Please note that all values here are machine-learned estimates of the indicated method's results, not actual calculations or measurements. Some random noise has been added.

According to surrogate DFT-r2SCAN, the bulk-to-interface transfer energy (dopant energy at the best interface site minus that in the semiconductor) for the a-Ta0.8Zr0.2O2.4/SiGe3 (001) heterointerface hosting magnesium occupying one Si site (remark: an idealized interface; a learned potential made the glass) equals about -1.5 eV.
[surrogate DFT-r2SCAN] The bulk-to-interface segregation energy for substitutional carbon located at the Si (100)/a-SiO1.22N0.52 boundary (remark: an idealized interface; a learned potential made the glass) is -0.9 eV.
Going by surrogate DFT-r2SCAN, the dopant segregation energy for interstitial molybdenum sitting between the GdSi2 (ThSi2 type) film and the Si (100) surface (remark: an idealized interface) should be -2.8 eV.
The entry for the manganese interstitial at the interface between TaV2 and Si (110) (remark: an idealized interface) records the surrogate DFT-r2SCAN interface segregation energy as -3.9 eV.
If you need the interfacial dopant segregation energy for an interface between BaGe6 and Si (100) containing interstitial iron (remark: an idealized interface), surrogate DFT-r2SCAN gives -2.1 eV.
In the surrogate DFT-r2SCAN description of one molybdenum atom in an interstitial position where NbB meets Si (100) (remark: an idealized interface), the energy of segregation (dopant at the optimal interface site minus dopant in the semiconductor) is -2.8 eV.
For a substitutional sulfur atom at the Si (110) face beneath a layer of HfRu (remark: an idealized interface), surrogate DFT-r2SCAN gives the interfacial segregation energy as -2.1 eV.
The surrogate DFT-r2SCAN prediction for the best-site segregation energy of the NbN/Ge (100) interface with the beryllium-on-Ge substitution (remark: an idealized interface) is about -0.3 eV.
Result for substitutional boron in the interfacial region of Ni2In3/Si (100) (remark: an idealized interface), surrogate DFT-r2SCAN level, segregation energy: -0.4 eV.
The surrogate DFT-r2SCAN value of the dopant segregation energy (positive if the dopant prefers the semiconductor interior to every interface site) for zinc on the Si sublattice at the interface between Ni2B and Si (111) (remark: an idealized interface) is about -1.77 eV.
